A machine-learned model estimated all of the following values to approximate the stated functional; they are not calculations or measurements. Some random noise has been added.

This section concerns V(110)/LiTaO3(10-10) (lithium niobate structure) with Mn at a coverage of 0.86 ML between film and substrate (remark: this method failed a lab check: a work of adhesion's change between two substrates), whose interfacial work of separation in ML-predicted r2SCAN+rVV10 is 2.0 J/m².
With ML-predicted HSE06, the pair binding strength (energy by which the neutral pair lies below its separate neutral constituents) for one Nb atom in an interstitial position in the first coordination shell of the Cr-on-Zn substitution in ZnSe is 2.4 eV.
Next is a single Ta interstitial at the junction of V3Pt (relaxed from COD 1538794) and Ge(111) (remark: an idealized interface), where ML-predicted r2SCAN puts the dopant segregation energy (positive if the dopant prefers the semiconductor interior to every interface site) at about -3.0 eV.
Going by ML-predicted HSE06, the pairing energy (isolated neutral defects minus neutral pair, positive if bound) for a pair of adjacent defects in zinc-blende ZnS comprising Au at an interstitial site and an interstitial Ru atom should be 2.53 eV.
For the nearest-neighbour pair of one Co atom in an interstitial position and one Au atom in an interstitial position in SiGe, ordered as zinc blende (the real alloy is random), the binding energy (cost of moving the two defects far apart, all species neutral) expected from ML-predicted HSE06 is 0.9 eV.
If you need the total binding energy for a cluster of three Ga and one S substituted next to a vacancy in silicon (remark: all defects neutral), ML-predicted HSE06 gives 6.4 eV.
For the nearest-neighbour pair of P occupying one Mo site and N occupying one Se site in monolayer MoSe2, ML-predicted HSE06 gives the neutral binding energy (referenced to the two isolated neutral defects, positive if pairing is favoured) as 1.0 eV.
The total complex binding energy (summed formation energies of the neutral constituents minus that of the neutral cluster) obtained with ML-predicted HSE06 for the NTeV cluster in Ge is about 4.10 eV.
In this work, the segregation energy (best interface site versus semiconductor bulk, negative values favour pile-up) for an interface between Cu3Se2 and Si(001) containing the C interstitial (remark: an idealized interface) at the ML-predicted r2SCAN level is -1.04 eV.
Question: For an interface between Y5Ge3 and Si(001) containing interstitial Ta (remark: an idealized interface), what is the interfacial segregation energy in ML-predicted r2SCAN? Answer: about -1.9 eV.
The short answer is that the ML-predicted r2SCAN relaxed interfacial work of separation for the Sr(111)/N-ended Ta2N(-12-11) (ε-Fe2N structure) interface after the addition of N at a coverage of 1.57 ML (remark: not checked against measurements) is 1.97 J/m².
For a system consisting of the first-neighbour pair formed by Cd on a host lattice site and Pd at an interstitial site in germanium (remark: all defects neutral), the ML-predicted HSE06 binding energy is 1.36 eV.
At the ML-predicted r2SCAN level, the segregation energy (best interface site versus semiconductor bulk, negative values favour pile-up) for the F_i defect at the buried interface of amorphous HfO2-covered Si(001) (remark: an idealized interface; a learned potential made the glass) is about -2.2 eV.
The ML-predicted r2SCAN+rVV10 result for the interfacial work of separation of the In(101)/Mo-ended CuAl2-type Mo2B(001) interface after the addition of 5.4e14 Cr atoms per square centimetre (remark: this method has passed no lab check, and failed one on pairs that react) is 3.02 J/m².
Using ML-predicted HSE06, we find that the defect-pair binding energy (all species neutral, positive for attraction) for a complex of Na on a host lattice site and Sn on the Si sublattice at nearest-neighbour separation in silicon is 0.6 eV.
